Compound & Space group & Case & Theory & Remark & Result \\
\hline
RbK2YV2O8 & P-3m1 & - & ML-DFT (r2SCAN) & - & shear modulus 28.8 GPa \\
Hf & P6_3/mmc & dilute Mn dopant & ML-DFT (r2SCAN) & - & heat of solution from its element 0.42 eV \\
La3V6Ge5 & P2/m & - & ML-DFT (r2SCAN) & - & shear modulus 53 GPa \\
In2TeSe2 (001) surface & C2/m & - & ML-r²SCAN+rVV10 & - & ionization energy 5.77 eV \\
CrSeBr & Pmmn & - & ML-r²SCAN+rVV10 & - & mean electron effective mass 0.72 m_e \\
AgAsS3 & Cmc2_1 & - & ML-r²SCAN+rVV10 & without LO-TO splitting & highest zone-center phonon frequency 425 cm-1 \\
a-SiO2/a-HfO2 interface with Ho–In oxide interlayer (cation ratio 75:25) & - & - & ML-DFT (r2SCAN) & a learned potential made the glass; this method failed a lab check; the HfO2 is largely crystalline & threshold shift -0.281 V \\
LaYBi2P2 & R-3m & - & ML-DFT (r2SCAN) & - & formation energy -1.10 eV/atom \\
amorphous Zn0.78Ge0.16W0.06O1.28 & - & - & ML-r²SCAN+rVV10 & a learned potential made the glass & density 5.55 g/cm³ \\
HoAgS2 & P3m1 & Ni atom occupying an Ag lattice site & ML-hybrid DFT (HSE06) & further charges may be stable; 4f levels left out & transition level above valence band (0/-1) 2.13 eV \\
ZrGeO4 & Cmmm & Ge–Zr antisite pair, charge: 0 & ML-DFT (r2SCAN) & - & energy to exchange two nearby atoms 0.00 eV \\
GaGd3O6 & P63mc & (20-21) surface & ML-DFT (r2SCAN) & - & ionization energy 5.33 eV \\
a-Al2O3–Mg3Fe interface & - & - & ML-DFT (r2SCAN) & a learned potential made the glass & unrelaxed work of separation 1.51 J/m² \\
CaY4O7 & C2/c & Ca hopping between interstitial positions, ion charge: 2, path: the easiest & ML-HSE06 on a learned potential's paths & - & migration barrier 0.97 eV \\
Co2MnSi(110) with a CaCl2(010) overlayer & - & - & ML-r²SCAN+rVV10 & this method failed a lab check & work of separation 0.69 J/m² \\
CoBO3 & P6322 & - & ML-DFT (r2SCAN) & - & mean lattice thermal conductivity with one isotope of each element at 300 K by the Boltzmann equation in r2SCAN 56 W/(m K) \\
Y2CuSiAs (10-17) surface & R3m & - & ML-DFT (r2SCAN) & - & surface energy 1.23 J/m2 \\
SrCaRhZn & R3m & Rh migration by the interstitial mechanism, path: the easiest & ML-r²SCAN on a learned potential's paths & - & migration barrier 0.62 eV \\
amorphous Cu62Al29Nb9 oxide & - & - & ML-r²SCAN+rVV10 & a learned potential made the glass & Young's modulus 93 GPa \\
Mo(100) with a HfSi(210) overlayer & - & - & ML-r²SCAN+rVV10 & this method failed a lab check & work of separation 4.20 J/m² \\
La2Si3 (100) surface & Imm2 & - & ML-DFT (r2SCAN) & - & work function 3.09 eV \\
amorphous W0.43Co0.19B0.21P0.17 & - & - & ML-DFT (r2SCAN) & a learned potential made the glass & density 13.14 g/cm³ \\
amorphous La30Al27Te22Mg21 oxide & - & - & ML-r²SCAN+rVV10 & a learned potential made the glass & formation energy -2.83 eV/atom \\
tetragonal ZrO2(101) with an AgAlTe2(101) overlayer & - & - & ML-r²SCAN+rVV10 & this method failed a lab check & work of separation 0.70 J/m² \\
amorphous silicon yttrium strontium oxynitride (Y/(Si+Y+Sr) = 0.23, Sr/(Si+Y+Sr) = 0.22, N/(N+O) = 0.37) & - & - & an ML model of a learned potential & - & density 3.79 g/cm³ \\
ordered BeTe0.75S0.25 & R3m & - & ML-hybrid DFT (HSE06) & - & predicted band gap 2.20 eV \\
Zr2RhAs & P2_1/m & - & ML-DFT (r2SCAN) & - & bulk modulus 150 GPa \\
InP/HgxMg1−xSe (x = 0.125) heterojunction grown on InP(001) & - & - & ML-HSE06 with spin–orbit coupling & this method failed a lab check & hole barrier from the first layer into the second 0.92 eV \\
ordered Ba0.5Sr1.5ZrSnO6 & R3m & - & ML-DFT (r2SCAN) & - & hole mass 2.30 m_e \\
Fe4RuIr5 & P312 & - & ML-DFT (r2SCAN) & - & plasma frequency 3.07 eV \\
K2SrCr2O8 (01-12) surface & R-3m & from the bulk band edges & ML-DFT (r2SCAN) & - & ionization energy 7.04 eV \\
KLa2GaSe2Cl6 & P21/c & at 300 K & ML-r²SCAN+rVV10 & - & isotopically pure lattice thermal conductivity 0.54 W/(m K) \\